Surrogate-model predictions for known or invented materials:

We ran ML-r²SCAN+rVV10 on the (112) Ag6Bi2O surface in C2/c and found that its E_surf is 0.79 J/m2.
When the (010) surface of VNi12Ge3 in C2/m is calculated with ML-r2SCAN, the E_surf is 2.21 J/m2.
We ran ML-r2SCAN on the (11-23) CsY2BiO6 surface in R-3 and found that its E_surf is 0.69 J/m2.
We ran ML-r²SCAN+U on the (101) Be2NiAl2SiO8 surface in P21/m and found that its E_surf is 1.86 J/m2.
When the (0001) MgSi2C2 surface in R-3m is calculated with ML-r2SCAN, the E_surf is 1.84 J/m2.
When the (110) Co2NiB surface in I-4 is calculated with ML-r2SCAN, the E_surf is 2.46 J/m2.
When the (120) Ho2Mg3Sn4 surface in P21/c is calculated with ML-r2SCAN, the E_surf is 0.79 J/m2.
When the (0001) HgSb4Te7 surface in P-3m1 is calculated with ML-r²SCAN+rVV10, the E_surf is 0.17 J/m2.
When the (100) AgGe8W7O32 surface in P1 is calculated with ML-r2SCAN, the E_surf is 0.39 J/m2.
We ran ML-r2SCAN on the (110) YMg2In surface in P4/mmm and found that its E_surf is 0.99 J/m2.
We ran ML-PBEsol on the (105) Ba2Y2Ag5In surface in P4mm and found that its E_surf is 0.75 J/m2.
When the (110) NiIrSn surface in F-43m is calculated with ML-r2SCAN, the E_surf is 1.51 J/m2.
We ran ML-r2SCAN on the (111) CdZrBi surface in P4/nmm and found that its E_surf is 0.67 J/m2.
We ran ML-r2SCAN on the (110) surface of Rb3FeZr2O4N2 in Fd-3m and found that its E_surf is 0.88 J/m2.
When the (101) surface of LuHfIr2 in P4/mmm is calculated with ML-r2SCAN, the E_surf is 1.89 J/m2.
When the (0001) surface of FeAl3 in P-6m2 is calculated with ML-r2SCAN, the E_surf is 1.51 J/m2.
We ran ML-r²SCAN+rVV10 on the (102) BaRhPdSb2 surface in P21/m and found that its E_surf is 0.95 J/m2.
When the (231) Cu3Gd surface in P42/n is calculated with ML-r²SCAN+rVV10, the E_surf is 1.58 J/m2.
When the (10-17) Tl4Zr2Si3O12 surface in R-3c is calculated with ML-r2SCAN, the E_surf is 0.67 J/m2.
We ran ML-r²SCAN+rVV10 on the (010) surface of Rb2SiS3 in P-1 and found that its E_surf is 0.25 J/m2.
We ran ML-r2SCAN on the (321) AgMg2 surface in I4/mcm and found that its E_surf is 0.92 J/m2.
We ran ML-r²SCAN+rVV10 on the (110) surface of RhPdCuIn in F-43m and found that its E_surf is 1.87 J/m2.
When the (310) YCu3Mn4O12 surface in Im-3 is calculated with ML-r2SCAN, the E_surf is 1.48 J/m2.
When the (12-32) K3(CO3)F surface in R-3c is calculated with ML-r2SCAN, the E_surf is 0.35 J/m2.